crystal & space group & theory & remark & result \\
\hline
a-SiO2/(Sm,V)Ox/a-HfO2 (Sm:V = 50:50 in the interlayer) & - & ML-r2SCAN & a learned potential made the glass; this method failed a lab check; the HfO2 is largely crystalline & threshold shift -0.29 V \\
tetragonal Zn2GeTe4 & I-42m & ML-r2SCAN+rVV10 & - & mean electron mass 0.5 electron masses \\
NaBaAsSe3 & P321 & ML-HSE06 & - & predicted band gap 2.3 eV \\
Ag(111) on Y2O3(110) (bixbyite structure) & - & ML-r2SCAN+rVV10 with HSE06 band edges & - & electron barrier 2.8 eV \\
orthorhombic K4Ba3CaTi8Cu8S24 & Amm2 & ML-r2SCAN & - & bulk modulus 52 GPa \\
Au (001)/CaTiO3 (100) & - & ML-r2SCAN+rVV10 with HSE06 band edges & - & electron barrier 0.6 eV \\
glassy InGeTeS (atomic ratio In:Ge:Te:S = 13:48:12:27) & - & ML-r2SCAN with HSE06's shift & a learned potential made the glass; this method failed a lab check & predicted Tauc gap 0.4 eV \\
orthorhombic Be3SeTe2 & Cmc2_1 & ML-r2SCAN+rVV10 & - & mean lattice thermal conductivity with one isotope of each element at 300 K by the Boltzmann equation in r2SCAN 49 W/(m K) \\